Learned estimates of DFT results (not first-principles results).

orthorhombic UMo2O8 [Pban] / ML-HSE06 / estimated band gap 1.29 eV
tetragonal Ra3P2O [I4122] / ML-HSE06 / estimated band gap 1.55 eV
rhombohedral RbLiCaLu4O8 [R-3] / ML-HSE06 / estimated band gap 5.48 eV
orthorhombic NaAsS3 [Cmce] / ML-HSE06 / estimated band gap 2.55 eV
hexagonal Zr2Ta4V2O19 [P63/mcm] / an ML model of an optimally tuned hybrid / estimated band gap 4.69 eV
Cs2ReBr4I2 [C2/m] / ML-HSE06 / estimated band gap 2.50 eV
rhombohedral ordered Li2Se0.8S0.2 [R-3m] / ML-HSE06 / estimated band gap 3.80 eV
monoclinic Na2Sn3O6(O2) [C2/m] / ML-HSE06 / estimated band gap 2.95 eV
monoclinic Ca2IrPt2Se4S4 [P2/c] / ML-HSE06 / estimated band gap 0.48 eV
LiAgCr2O7 [I-4] / ML-HSE06 / estimated band gap 2.62 eV
NaZnGa3As4 [I222] / ML-HSEsol / estimated band gap 0.91 eV
monoclinic Ca2Sc5O9 [C2/m] / ML-HSE06 / estimated band gap 0.00 eV